Estimates, from a fitted model

Columns: ML-estimated melting point [K]; ML-estimated room-temperature thermal conductivity [W/(m K)]; ML-estimated Debye temperature θ_D [K]
Al₃Bi₃Br₂₄K₂Te is 530 0.34 110
Ca₂Cs₄I₁₂Te is 870 0.33 110
Nd₂₆Fe₈Sn₉ intermetallic is 1200 1.0 190
FSe is 320 1.6 150
GdTl₂ intermetallic is 1300 14 150
Cs₀.₆Rb₁.₄ intermetallic is 320 27 49
Y₂Cu intermetallic (#139) is 1100 8 230
RhYb₂ intermetallic is 1100 15 150